Approximate values from a learned model for known or invented materials (not first-principles results).

[ML-HSE06] cubic Rh2ZnSe4 (space group Fd-3m), Mn incorporated on the Rh sublattice (Mn(Rh)) (remark: further charges may be stable): donor ionization energy (+1/0) = 0.93 eV
[ML-r²SCAN] monoclinic Cu3Na3P2S8 (space group C2/m): electron-polaron binding energy Eb = 68 meV
[ML-r²SCAN] Hf4PtSi (space group P4/mcc): atomization energy per atom = 6.73 eV atom⁻¹
[ML-r²SCAN] CaHf(SO4)3 (space group R3c): highest figure of merit for piezoelectric energy harvesting = 0.34 GPa
[ML-r2SCAN shifted to the HSE06 gap] tetragonal AgSbCl6 (space group P42/mcm): direct absorption edge (α = 1 μm⁻¹) = 2.26 eV
[ML-r²SCAN] Yb2SiGa2 (space group C2/m): Im ε_inter at ħω = 0.5 eV = 53
[ML-r2SCAN shifted to the HSE06 gap] trigonal LaLuAs2O8 (space group P-3m1): direct absorption edge (α = 1 μm⁻¹) = 6.24 eV
[ML-r2SCAN+rVV10 with HSE06 band edges] TiO2(112) [I41/amd]/NaCl-type TbN(100) heterojunction (remark: 4f levels left out): CBM of TiO2 relative to TbN = -0.45 eV